Properties predicted by machine learning for known or invented materials (not simulated directly)

When MnTa2Se5 [Cmcm] is calculated with ML-r2SCAN+rVV10, the energy of cohesion is 5.08 eV per atom.
When LaY3Te6 [R3] is calculated with ML-r2SCAN, the energy of cohesion is 4.65 eV per atom.
We ran ML-r2SCAN on SrCaAu4 [Imm2] and found that its energy of cohesion is 3.71 eV per atom.
When Y2RhPt [Pmc21] is calculated with ML-r2SCAN, the energy of cohesion is 5.94 eV per atom.
When Cu2Ge3O5 [C2/m] is calculated with ML-r2SCAN+rVV10, the energy of cohesion is 4.69 eV per atom.
When SnZnMgO4 [P4_322] is calculated with ML-r2SCAN, the energy of cohesion is 4.69 eV per atom.
We ran ML-r2SCAN on HfSi15Ge14As4 [R-3m] and found that its energy of cohesion is 4.21 eV per atom.
We ran ML-r2SCAN on Pd16OsMo7O32 [P-4] and found that its energy of cohesion is 4.82 eV per atom.
We ran ML-r2SCAN on MoWPuNaO8 [I-4] and found that its energy of cohesion is 5.96 eV per atom.
We ran ML-r2SCAN on La2Zr3Al9 [C2/c] and found that its energy of cohesion is 4.63 eV per atom.
When Mg8CoIn2 [Immm] is calculated with ML-r2SCAN, the energy of cohesion is 2.11 eV per atom.
When AlTi4C [P6_3/mmc] is calculated with ML-r2SCAN, the energy of cohesion is 5.54 eV per atom.